All values below are estimates from a machine-learned model of what the named method would give, not calculations or measurements. Some random noise has been added.

With the estimated HSE06 functional, the pair stabilization energy (energy saved by combining two neutral defects into a neutral complex) for the nearest-neighbour configuration of Be on a host lattice site and the B_C substitutional defect in C works out to 1.9 eV.
Modelling the Mn interstitial in the first coordination shell of one Nb atom in an interstitial position in β-Si3N4 (remark: all defects neutral) with estimated HSE06, one finds that the defect-defect binding energy is about 2.3 eV.
This section concerns a vacancy left by a missing S atom next to the Se_S substitutional defect in monolayer WS2, whose neutral-pair binding energy (positive when the pair is more stable than its separate neutral parts) in estimated HSE06 is 0.6 eV.
Estimated HSE06 predicts the pair binding energy (energy of the isolated neutral defects minus that of the neutral pair) for Si3N4 (P63/m) with O at a site normally held by N sitting right next to P occupying one N site to be 0.7 eV.
In the estimated HSE06 description of a pair of adjacent defects in CdTe (F-43m) comprising Y on the Cd sublattice and substitutional Se on the Te site, the complex binding energy (sum of the two neutral formation energies minus that of the neutral pair) is about 0.8 eV.
Result for the Co interstitial directly beside a single Nb atom replacing N in orthorhombic Si2N2O, estimated HSE06 level, pair binding energy (energy of the isolated neutral defects minus that of the neutral pair): 0.8 eV.
Question: For GeO2 (P42/mnm) in which the O vacancy has captured interstitial Fe, what is the pair dissociation energy (energy needed to split the neutral pair into isolated neutral defects) in estimated HSE06? Answer: 1.9 eV.
In the case of C substituting for Se in the first coordination shell of the Zr_i defect in WSe2 (P63/mmc) (remark: all defects neutral), the defect-pair binding energy from estimated HSE06 is 3.7 eV.
Next is interstitial Zn and Na at an interstitial site side by side in La2O3, where estimated HSE06 puts the complex binding energy (sum of the two neutral formation energies minus that of the neutral pair) at about 1.09 eV.
Going by estimated HSE06, the binding energy (cost of moving the two defects far apart, all species neutral) for Pt on the Hf sublattice and a vacancy left by a missing Hf atom on neighbouring sites in Hf0.5Zr0.5O2 in hafnia's polar orthorhombic form, with Hf and Zr in alternate (001) planes should be 0.1 eV.
For the neutral complex binding energy of the first-neighbour pair formed by Mn at a site normally held by Al and Zn substituting for Al in rhombohedral LaAlO3, estimated HSE06 yields 0.4 eV.
For a system consisting of the nearest-neighbour configuration of B on the Ti sublattice and C on the O sublattice in TiO2 (I41/amd), the estimated HSE06 pair stabilization energy (energy saved by combining two neutral defects into a neutral complex) is 2.4 eV.
If estimated HSE06 is used for interstitial Ru as a nearest neighbour of F occupying one O site in fluorite CeO2, the resulting neutral binding energy (referenced to the two isolated neutral defects, positive if pairing is favoured) is 0.6 eV.
